Surrogate-model predictions

germanium, As substituting for Ge in the first coordination shell of Na at an interstitial site by surrogate HSE06 → equilibrium binding energy at the valence band's top -0.32 eV
zinc-blende ZnTe, P interstitial in the +3 charge state by estimated HSE06 → activation energy for migration 1.13 eV
zinc-blende AlAs, Li substituting for Al next to Te on the As site by ML-HSE06 → neutral complex dissociation energy 2.61 eV
α-Al2O3, complex of Be substituting for Al and a single Sr atom replacing Al at nearest-neighbour separation by estimated HSE06 → binding energy (positive if they attract) (between neutral defects) 1.43 eV
crystalline InGaZnO4, with Ga and Zn ordered in rows, Te on O's site next to interstitial N by surrogate HSE06 → binding energy for E_F pinned at the conduction band's bottom 0.09 eV
HfSiO4 in I41/amd, +3 state of diffusing Bi interstitials, zircon-type by ML-predicted r2SCAN → migration barrier 1.39 eV
diamond, chlorine atom occupying a carbon site paired with a V_C vacancy by surrogate HSE06 (remark: shallow levels aren't counted) → CBM-referenced depth of ε(+1/0) 2.63 eV
2H-AlN, La on the Al site paired with a Ta_Al substitution by ML-HSE06 (remark: shallow levels aren't counted) → E(0/-1) − E_VBM 5.33 eV